Estimates from a network trained on simulations for materials that may not exist (not first-principles results)

[ML-r2SCAN, quasi-harmonic to first order] InTaO4 (Pbcn): average linear CTE at 300 K (r2SCAN) = 3.9 ppm/°C
[ML-DFT-r2SCAN] HfNi2Ge (#225), neutral missing nickel atom, Ni-rich: formation enthalpy = -0.01 eV
[an ML model of the study of adsorption in HSE06 (starting from r2SCAN's structures)] Sc3BC3(10-10) surface (#194): energy of hydrogen adsorption with the Heyd–Scuseria–Ernzerhof (HSE06) functional = -0.67 eV
[ML-r2SCAN with HSE06 band edges] chalcopyrite Ga0.5Al0.5N, interstitial hydrogen atom, in the growth regime where the defect forms most readily (remark: further charges may be stable): defect formation enthalpy with the Fermi energy at midgap = 2.00 eV
[ML-DFT-r2SCAN] Mg2CaCl6 (#12): static k value = 6.01
[an ML model of a dielectric-dependent hybrid + SOC] Sr0.5Pb0.5Zr0.25Ti0.75O3/KNbO3, coherently strained to (001)-oriented LaYO3 (remark: this method failed a lab check): conduction band step from the first layer to the second layer = -0.55 eV
[ML-DFT-HSE06] TiPdKTe3 (#63): estimated electronic band gap = 0.00 eV
[ML-r2SCAN+rVV10 with HSE06 band edges] K(110) bonded to Hf-terminated orthorhombic perovskite-type SrHfO3(010): electron Schottky barrier = 0.78 eV
[an ML model of a learned potential] amorphous arsenic-sulfur (50 at.% As and 50 at.% S): mass density = 3.23 g/cm³
[ML-DFT-r2SCAN] ScPtY (#189): shear modulus G = 20.6 GPa
[ML-DFT-HSE06] RhMoAgLa2O8 (#2): estimated electronic band gap = 2.24 eV
[ML-DFT-r2SCAN] CdSiO3 (#166): mh = 2.03 m_e
[ML-r2SCAN+rVV10] Im-3m Ta(110) on I4/mcm Mo5Si3(110) (remark: this method failed a lab check): work of separation = 5.01 J/m²
[ML-r2SCAN with HSE06 band edges] NbB/Ga2AsP(001) Schottky junction (remark: this method failed a lab check): electron Schottky barrier = 1.01 eV
[ML-r2SCAN+rVV10] C16H12FNO5S (#2): mh = 10.3 m_e
[ML-HSE06 + SOC] Al0.4375Ga0.5625As/Al0.6875Ga0.3125As on In0.375Al0.625As(001) (remark: this method failed a lab check): valence band step from the second layer to the first layer = 0.15 eV
[ML-DFT-r2SCAN] amorphous gallium magnesium oxynitride (Ga0.88Mg0.12O1.157N0.188) (remark: a learned potential made the glass): estimated Eg (with band tails) = 2.65 eV
[ML-DFT-r2SCAN] SrB2O4 (#5): conduction-band effective mass = 0.58 m_e
[ML-r2SCAN+rVV10 with HSE06 band edges] WCu2S4 (#121), interstitial hydrogen atom, in the growth regime where the defect forms most readily (remark: further charges may be stable): defect formation enthalpy with the Fermi energy at midgap = 1.83 eV
[ML-r2SCAN+rVV10] V3Ga2S6 (#164), neutral missing sulfur atom, S-rich: formation enthalpy = 2.99 eV
[ML-DFT-r2SCAN] RhPtIrNbMn3Ti (#69): formation enthalpy = -0.55 eV/atom
[ML-r2SCANh] Sr3ZnTiWO9 (P63mc) (remark: without LO-TO splitting): highest Γ-point phonon frequency = 883 cm⁻¹
[ML-r2SCAN+rVV10] ordered Cs1.5K0.5NaAs (#156): conduction-band effective mass = 0.199 m_e
[ML-r2SCAN with HSE06 band edges] Ni3Si/F-terminated diamond(001) Schottky junction (remark: this method failed a lab check): electron Schottky barrier = 1.62 eV
[ML-r2SCAN with HSE06 band edges] Mo3BeO10 (#14), missing beryllium atom, in the growth regime where the defect forms most readily (remark: further charges may be stable): defect formation enthalpy with the Fermi energy at midgap = 2.85 eV
[ML-DFT-r2SCAN] Sc3NbIn9O11 (R-3m) (remark: without LO-TO splitting): highest Γ-point phonon frequency = 635 cm⁻¹
[ML-DFT-r2SCAN] Na2Li4Ge3Te3O18 (Cm): formation enthalpy = -1.67 eV/atom
[ML-DFT-r2SCAN] La2Si4ZnY(112) surface (#123): work function Φ = 3.52 eV
[ML-DFT-r2SCAN] FeCs2H6 (#24): conduction-band effective mass = 2.50 m_e
[an ML model of a dielectric-dependent hybrid + SOC] BaGe0.5Sn0.5O3/LaScO3, coherently strained to (001)-oriented SrZr0.5Hf0.5O3 (remark: this method failed a lab check): valence band step from the second layer to the first layer = -0.10 eV
[ML-r2SCAN+rVV10] Pt6CsTe2(011) surface (#69): surface formation energy = 0.71 J/m²
[ML-DFT-HSE06] CsAgN2O6 (#14): estimated electronic band gap = 4.47 eV